# Output of a DFT surrogate for known or invented materials

Task: estimate the ML-r²SCAN result for YSnSe$_2$ (space group Fd$\bar{3}$m).
Answer: bulk modulus 55 GPa

Task: estimate the ML-r²SCAN result for HfZrAu6 (space group C2/m).
Answer: formation energy -0.5 eV/atom

Task: estimate the ML-r²SCAN result for V$_8$Si$_9$Ge$_4$Pd$_6$W$_3$Au$_2$ (space group P31m).
Answer: formation energy -0.4 eV/atom

Q: What does ML-r²SCAN give for a dilute Sr solute in Ti (space group P63/mmc)?
A: The heat of solution from its element is 3.3 eV.

Task: estimate the ML-HSE06+D3 result for La$_3$BiSe$_3$ (space group P2$_1$3).
Answer: predicted band gap 1.2 eV

Task: estimate the ML-HSE06 result for Mg4Ti4Se9S3 (space group R3).
Answer: predicted band gap 1.0 eV

Q: What does ML-r²SCAN give for Ca solute in Ru at 800 K?
A: The free energy of segregation to grain boundaries is -1.1 eV.

Task: estimate the ML-PBEsol result for Co5Ir (space group Amm2).
Answer: phonon-limited resistivity at 300 K 15 μΩ cm

Task: estimate the ML-r2SCAN with HSE06's shift result for Y$_2$O$_3$-doped La$_2$O$_3$ glass (14 mol% Y$_2$O$_3$) (remark: a learned potential made the glass; this method failed a lab check).
Answer: predicted Tauc gap 4.9 eV

Task: estimate the ML model of a learned potential result for SiO$_2$-Al$_2$O$_3$-Y$_2$O$_3$ glass (molar ratio 67.5:27.8:4.6).
Answer: density 2.6 g/cm³

Task: estimate the ML-r2SCAN and HSE06 result for GdIn$_3$O$_6$ (space group I2$_1$2$_1$2$_1$).
Answer: static dielectric constant 12

Q: What does ML-r2SCAN, quasi-harmonic to first order give for K$_8$Zr$_6$Al$_5$In$_{11}$N (space group Cmmm)?
A: The mean linear thermal expansion at 300 K by r2SCAN is 19 10⁻⁶/K.

Task: estimate the ML-r2SCAN with HSE06 band edges result for interstitial O in LaPaO4 (space group P21/c) (in the growth that favours it most) (remark: further charges may be stable).
Answer: formation energy with Fermi level in mid gap 0.6 eV

Q: What does ML-r²SCAN give for CsCaMn$_4$Cu$_2$As$_5$ (space group I4mm)?
A: The predicted band gap is 0.0 eV.

Task: estimate the ML-r2SCAN, quasi-harmonic to first order result for NaMgScMoO6 (space group P21).
Answer: mean linear thermal expansion at 300 K by r2SCAN 12 10⁻⁶/K

Q: What does ML-r2SCAN+U give for SrAcMgAsO$_6$ (space group P4$_2$/mmc) (remark: without LO-TO splitting)?
A: The highest zone-center phonon frequency is 771 cm-1.

Q: What does ML-HSEsol give for Cs$_2$Rb$_4$Sn$_3$Br$_{12}$ (space group Ccc2)?
A: The predicted band gap is 1.7 eV.

Q: What does ML-r2SCAN+rVV10 give for W(110) on a Ta-ended tungsten carbide-structured TaN(10$\bar{1}$2) substrate (remark: this method failed a lab check)?
A: The work of separation is 4.8 J/m².

Task: estimate the ML-r2SCAN and r2SCAN+rVV10 result for Na$_2$Ga$_5$Ag$_3$Ge$_5$O$_{20}$ (space group P2$_1$/m).
Answer: static dielectric constant 9

Task: estimate the ML-r2SCAN+rVV10 result for a neutral Cd vacancy in MgCd2Te3 (space group P-3m1) (Cd-rich).
Answer: formation energy 1.5 eV

Q: What does ML-r2SCAN+rVV10 give for CuSiO3 (space group Pmma) (remark: without LO-TO splitting)?
A: The highest zone-center phonon frequency is 1073 cm-1.

Task: estimate the ML-r²SCAN result for HfRhPtAl (space group I$\bar{4}$m2).
Answer: plasma frequency 2.4 eV

Q: What does ML-r²SCAN give for MgO-SiO$_2$ glass (molar ratio 69:31) (remark: a learned potential made the glass)?
A: The static dielectric constant is 8.

Task: estimate the ML-r²SCAN result for Re$_2$Si$_3$NiW (space group Cmce).
Answer: predicted band gap 0.0 eV

Task: estimate the ML-r²SCAN result for Sr$_8$InGa$_2$Cu$_3$Au$_6$ (space group P4/mbm).
Answer: phonon-limited resistivity at 300 K 64 μΩ cm

Q: What does ML-r2SCAN+rVV10 give for tetragonal NbRu(110) covered by cubic Si(111) (remark: this method failed a lab check)?
A: The work of separation is 3.9 J/m².

Q: What does ML-r²SCAN give for amorphous Si54Ba37Ga9 oxide (remark: a learned potential made the glass)?
A: The static dielectric constant is 9.

Q: What does ML-r²SCAN give for PdSc on an amorphous HfSiO$_4$ substrate (remark: a learned potential made the glass)?
A: The unrelaxed work of separation is 2.3 J/m².

Q: What does ML-r²SCAN give for KHF$_2$ (potassium bifluoride) (space group I4/mcm)?
A: The static dielectric constant is 6.2.

Q: What does ML-HSE06 give for the (10-11) surface of CsYTe2 (space group P63/mmc) (from the bulk band edges)?
A: The ionization energy is 4.1 eV.

Q: What does ML-HSE06 with spin-orbit coupling give for Fr$_2$CaSnBr$_6$ (space group P2$_1$/c)?
A: The predicted band gap is 3.5 eV.

Q: What does ML-r2SCAN+rVV10 with HSE06 band edges give for a bct In(101) contact to hexagonal SrCuAs(0001) (remark: this method failed a lab check)?
A: The electron barrier is 0.7 eV.